Estimated by a model fitted to DFT

{"formula": "cubic Sc2O3", "sg": "Ia-3", "case": "Ca on Sc's site next to Se on O's site", "xc": "surrogate HSE06", "remark": "shallow levels aren't counted", "charge-state transition level (4+/3+) referenced to the VBM [eV]": 0.15}
{"formula": "4H-silicon carbide", "case": "Se–Mg complex (Se_{C}–Mg_{C})", "xc": "surrogate HSE06", "remark": "shallow levels aren't counted", "charge-state transition level (2+/+) referenced to the VBM [eV]": 0.9}
{"formula": "wurtzite ZnO", "sg": "P63mc", "case": "Sc on Zn's site next to Sn on Zn's site", "xc": "surrogate HSE06", "remark": "shallow levels aren't counted", "charge-state transition level (2+/+) referenced to the VBM [eV]": 2.03}
{"formula": "CuAu-type GaInAs₂", "case": "vacancy–La complex (V_{Ga}–La_{Ga}), ordered arrangement of the alloy atoms", "xc": "ML-predicted HSE06", "remark": "shallow levels aren't counted", "charge-state transition level (−/2−) referenced to the VBM [eV]": 0.45}
{"formula": "diamond cubic silicon", "case": "Fe–Cu complex (Feᵢ–Cuᵢ)", "xc": "surrogate HSE06", "remark": "shallow levels aren't counted", "charge-state transition level (+/0) referenced to the VBM [eV]": 0.92}
{"formula": "alpha-quartz SiO2", "sg": "P3221", "case": "Y on Si's site next to interstitial K", "xc": "surrogate HSE06", "remark": "shallow levels aren't counted", "charge-state transition level (+/0) referenced to the VBM [eV]": 1.34}
{"formula": "zinc-blende ZnSe", "sg": "F-43m", "case": "Li on Zn's site next to interstitial C", "xc": "estimated HSE06", "remark": "shallow levels aren't counted", "charge-state transition level (0/−) referenced to the VBM [eV]": 1.2}
{"formula": "wurtzite gallium nitride", "sg": "P6₃mc", "case": "Cr–As complex (Crᵢ–As_{Ga})", "xc": "ML-estimated HSE06", "remark": "shallow levels aren't counted", "charge-state transition level (4+/3+) referenced to the VBM [eV]": 0.75}
{"formula": "wurtzite aluminum nitride", "sg": "P6₃mc", "case": "Sn–Se complex (Sn_{Al}–Se_{N})", "xc": "estimated HSE06", "remark": "shallow levels aren't counted", "charge-state transition level (0/−) referenced to the VBM [eV]": 5.35}
{"formula": "corundum (alumina)", "case": "Sb–Ga complex (Sb_{Al}–Ga_{Al})", "xc": "ML-HSE06", "remark": "shallow levels aren't counted", "charge-state transition level (2+/0) referenced to the VBM [eV]": 4.57}
{"formula": "rutile tin dioxide", "sg": "P4₂/mnm", "case": "vacancy–Lu complex (V_{O}–Lu_{Sn})", "xc": "ML-predicted HSE06", "remark": "shallow levels aren't counted", "charge-state transition level (2+/+) referenced to the VBM [eV]": 0.08}
{"formula": "zinc-blende aluminum arsenide", "sg": "F4̄3m", "case": "Hf–Ge complex (Hf_{Al}–Ge_{Al})", "xc": "surrogate HSE06", "remark": "shallow levels aren't counted", "charge-state transition level (+/0) referenced to the VBM [eV]": 1.96}
{"formula": "HfO2", "sg": "Pca21", "case": "I on O's site next to Na on Hf's site", "xc": "ML-predicted HSE06", "remark": "shallow levels aren't counted", "charge-state transition level (0/2−) referenced to the VBM [eV]": 2.02}
{"formula": "HZO (HfZrO₄)", "sg": "Pc", "case": "vacancy–K complex (V_{Zr}–K_{Zr}), ordered arrangement of the alloy atoms", "xc": "ML-HSE06", "remark": "shallow levels aren't counted", "charge-state transition level (−/2−) referenced to the VBM [eV]": 1.73}
{"formula": "molybdenite (molybdenum disulfide)", "sg": "P6₃/mmc", "case": "H–Al complex (Hᵢ–Al_{Mo})", "xc": "ML-estimated HSE06", "remark": "shallow levels aren't counted", "charge-state transition level (−/2−) referenced to the VBM [eV]": 0.78}
{"formula": "IGZO (InGaZnO₄)", "sg": "P2/m", "case": "Sn–Sn complex (Sn_{Zn}–Sn_{Zn}), ordered arrangement of the alloy atoms", "xc": "ML-predicted HSE06", "remark": "shallow levels aren't counted", "charge-state transition level (4+/2+) referenced to the VBM [eV]": 2.45}